According to ML-r2SCAN+SOC, Ca3SiN3H [C2/c] has a r2SCAN gap with SOC of 2.95 eV.
At the ML-r²SCAN level, the V2In (001) surface [Pbcn] shows a direction-averaged surface stress (tensile positive) of 1.37 N/m.
At the ML-r2SCAN shifted to the HSE06 gap level, KNaSO4 [P63] shows an absorption threshold for vertical transitions at α = 1 μm⁻¹ of 8.41 eV.
According to ML-r2SCAN+SOC, Sr6N3Br2F [P-3m1] has a k-linear spin-splitting coefficient of the valence band of 0.0000 eV Å.
According to ML-r²SCAN, Cr5S8 [C2/m] has an interband part of Im ε(ω) at a photon energy of 0.5 eV of 14.9.
At the ML-r2SCAN+rVV10 level, MgAl2Te4 [I-42m] (at 300 K) shows a 100 × κC/(κP + κC) of 0.7.
According to ML-r²SCAN, CaNi2As2 [I4/mmm] has a N(EF) of 0.450 per eV per atom.
According to ML-r²SCAN, IrP6 [Fm-3m] has a reflectance at 550 nm of 39.2 %.
According to ML-r²SCAN, Sc5Os2O12 [C2/m] has an electron DOS effective mass of 10.0 m_0.
According to ML-r²SCAN, YGaAl2O6 [C2/c] (300 K) has a heat-capacity-weighted anharmonic phonon linewidth as a percentage of frequency of 2.06.
At the ML-r²SCAN level, InGaSb3 [P21/m] shows an interband part of Im ε(ω) at a photon energy of 1.5 eV of 29.8.
According to ML-r2SCAN with HSE06 band edges, interstitial O in C13H10ClNO3S [P-1] (in the growth that favours it most) (remark: further charges may be stable) has a defect formation energy at the valence band maximum (q = 0) of 1.83 eV.